At the ML-r2SCAN level, CsNiThSe$_{3}$ (P$\bar{1}$) shows an average electron effective mass of 7.5 m₀.
At the ML-r2SCAN level, the (0 0 1) face of SmOs$_{2}$Ba$_{2}$ (P4/nmm) shows an E$_{surf}$ of 0.20 J/m2.
At the ML-r2SCAN with HSE06 band edges level, the interface between PdH and InAlAs$_{2}$ (001) (remark: this method failed a lab check) shows an electron injection barrier of 0.59 eV.
At the ML-r2SCAN+rVV10 level, monolayer Bi2Se3 on ZrC(100) shows a work of adhesion W$_{adh}$ for rigid separation of 0.57 J/m2.
At the ML-r2SCAN+U level, CuMnO$_{4}$ (C2/c) shows an incompressibility of 24.2 GPa.
According to ML-r2SCAN, Rh3Sb (Pm-3m) has a ħω_p of 3.57 eV.
At the ML-r2SCAN level, AlLaSiTiO$_{x}$ glass (Al:La:Si:Ti = 48:28:16:8) (remark: a learned potential made the glass) shows an energy of formation (E$_{form}$) of -3.30 eV/atom.
According to ML-DD-RSH-CAM, a vacancy on the Cu sublattice (V$_{Cu}$) in Cu$_{2}$Ga$_{2}$Se$_{3}$S (C2) (remark: further charges may be stable) has a (-1/0) defect level above the top of the valence band of 0.06 eV.
At the ML-r2SCAN+rVV10 with HSE06 band edges level, a vacancy on the P sublattice (V$_{P}$) in NbP$_{2}$S$_{8}$ (P$\bar{4}$n2) (at the allowed chemical potentials that minimize its formation energy) (remark: further charges may be stable) shows a formation energy with the Fermi level at midgap of 1.74 eV.
According to ML-r2SCAN+rVV10, the (0 1 0) face of Cd$_{2}$Sb$_{2}$O$_{4}$IBr (Pm) has an E$_{surf}$ of 0.44 J/m2.
According to ML-r2SCAN, the (0 1 0) face of Zr$_{3}$RhN (Cmcm) has a work function φ of 3.74 eV.
At the ML-r2SCAN level, Cd2P2O7 (P-1) shows an average electron effective mass of 0.44 m₀.
At the ML-r2SCAN level, ZnIrSbO6 (P42nm) shows an incompressibility of 213 GPa.
According to ML-HSE06 + spin-orbit coupling, the In$_{0.4375}$Ga$_{0.5625}$As/In$_{0.25}$Al$_{0.75}$Sb interface grown on GaSb(001) (remark: this method failed a lab check) has a VBO (In$_{0.4375}$Ga$_{0.5625}$As − In$_{0.25}$Al$_{0.75}$Sb) of -0.18 eV.
At the ML-r2SCAN+rVV10 level, YScTe$_{3}$ (Imm2) shows a m$_{h}$* of 0.34 m₀.
According to ML-r2SCAN, Ge–Si–As glass (39 at.% Ge, 34 at.% Si and 27 at.% As) (remark: a learned potential made the glass) has a static relative permittivity ε$_{r}$ of 17.6.
At the ML-r2SCAN level, AgSi in contact with a-ZrO$_{2}$ (remark: a learned potential made the glass) shows a work of adhesion W$_{ad}$ for rigid separation of 1.25 J/m2.
According to ML-r2SCAN, CsH$_{2}$PO$_{4}$ (P$\bar{1}$) has a m$_{h}$* of 16.8 m₀.
At the ML-r2SCAN+U level, CoSb(AsO$_{4}$)$_{2}$ (P$\bar{1}$) shows an average electron effective mass of 0.45 m₀.
According to ML-HSE06 + spin-orbit coupling, the GaAs$_{0.4375}$P$_{0.5625}$/Al$_{0.25}$Ga$_{0.75}$As$_{0.5}$Sb$_{0.5}$ interface grown on InP$_{0.9375}$Sb$_{0.0625}$(110) (remark: this method failed a lab check) has a CBO (Al$_{0.25}$Ga$_{0.75}$As$_{0.5}$Sb$_{0.5}$ − GaAs$_{0.4375}$P$_{0.5625}$) of 0.46 eV.
According to ML-r2SCAN, La2CuIn (Fm-3m) has an E$_{form}$ of -0.35 eV/atom.
At the ML-r2SCAN level, Ca$_{3}$Zr$_{3}$V$_{2}$As$_{4}$O$_{24}$ (C2/m) (remark: without LO-TO splitting) shows a highest Γ-point phonon frequency of 960 cm⁻¹.
At the ML-r2SCAN+D3 level, Ge–Sb–Se–S glass (5 at.% Ge, 25 at.% Sb, 59 at.% Se and 11 at.% S) (remark: a learned potential made the glass) shows an energy of formation (E$_{form}$) of -0.12 eV/atom.
According to ML-r2SCAN+rVV10, amorphous As42Sb27Si9Se22 (remark: a learned potential made the glass) has a formation energy relative to the pure elements of -0.01 eV/atom.
At the ML-GW (G₀W₀@HSE06) level, PbSn$_{3}$Te$_{4}$ (Pm$\bar{3}$m) shows an estimated bandgap of 0.25 eV.
According to ML-r2SCAN, Ge–Si–Sb glass (23 at.% Ge, 38 at.% Si and 39 at.% Sb) (remark: a learned potential made the glass) has a static relative permittivity ε$_{r}$ of 22.0.
At the ML-r2SCAN level, the (1 1 1) face of PbMo$_{2}$O$_{8}$ (P2/c) shows an E$_{vac}$ − E$_{VBM}$ of 8.22 eV.
At the ML-r2SCAN level, Ag with Br in solid solution (700 K) shows a ΔG$_{seg}$ (bulk → GB) of -0.51 eV.
At the ML-r2SCAN+rVV10 with HSE06 band edges level, a TiC (100)/SmSF (001) Schottky contact (remark: this method failed a lab check; 4f levels left out) shows an electron injection barrier of 0.09 eV.
At the ML-r2SCAN with HSE06 band edges level, Nb on the Zr site (Nb$_{Zr}$) in YZrC$_{4}$N$_{5}$ (F$\bar{4}$3m) (remark: further charges may be stable) shows a (-1/0) defect level above the top of the valence band of 2.94 eV.
At the ML-RPBE level, the (10-17) surface of Ba2Sc2Ni4Ge5 (R-3m) shows an OH adsorption energy (RPBE) of -1.41 eV.
According to ML-HSE06 + spin-orbit coupling, the In$_{0.875}$Ga$_{0.125}$As/InAs$_{0.125}$P$_{0.875}$ interface grown on In$_{0.875}$Al$_{0.125}$As(001) (remark: this method failed a lab check) has a CBO (InAs$_{0.125}$P$_{0.875}$ − In$_{0.875}$Ga$_{0.125}$As) of 0.41 eV.